Estimates, from a fitted model

# ML-estimated forbidden gap [electronvolts]; ML-estimated ΔH_f [eV/at.]; ML-estimated Debye temperature [K]
Ga2Si0.1Ge0.9Se | 1.3 -0.38 293
DyCl0.25I0.75O | 4.6 -3.11 212
Rb0.4YCs1.6NaI6 | 3.7 -1.68 113
RuGeS | 1.0 -0.47 467
CsBi0.8Sb0.2S2 | 1.5 -0.81 140
Ba2MgAl4Te9 | 2.3 -1.05 179
CsYCdS3 (space group Cmcm) | 3.3 -1.69 209
Ga0.99Si0.01Se | 2.1 -0.87 208
Sm4Y2Ge2Se3O10 | 2.6 -3.02 344
N0.95Pt0.05H1.92 | 3.9 -0.11 329
Zr1.2Ta0.8N3.03O0.12 | 1.8 -1.54 497
CaTa0.7Sb0.3NO2 | 2.6 -2.35 434
AlSe | 2.3 -0.98 243
K2OsBr5.64Cl0.36 | 1.7 -1.13 126
Ca10Si16(Al2O17)3 | 7.8 -3.36 686
MgCd2As2 (space group P-3m1) | 0.66 -0.39 231